monoclinic Cd1 Li2 P2 S6 in No. 15 | ML-r2SCAN+rVV10 (remark: without LO-TO splitting) | highest optical phonon frequency at Γ 597 1/cm
monoclinic F24 Li7 Na1 Ti4 in No. 6 | ML-DFT-r2SCAN (remark: without LO-TO splitting) | highest optical phonon frequency at Γ 713 1/cm
Mn2Ru5Si in Pbam, (041) surface | ML-DFT-r2SCAN | vacuum work function 4.8 eV
In0.125Ga0.875As/Al0.75Ga0.25As0.5625Sb0.4375 on InP(110) | ML-HSE06+SOC (remark: this method failed a lab check) | ΔE_c (Al0.75Ga0.25As0.5625Sb0.4375 relative to In0.125Ga0.875As) 1.0 eV